Values estimated by a neural network for materials that may not exist (not calculations)

Within ML-r2SCAN+rVV10, NaMnHTe (P-6m2) is found to have a hole effective mass m$_p$* of 1.08 mₑ. CaHoMgFe2Si3O12(OH) (P21/m) (at 300 K) was studied in ML-DFT-r2SCAN, where its isotopically pure lattice thermal conductivity equals 3.3 W/mK.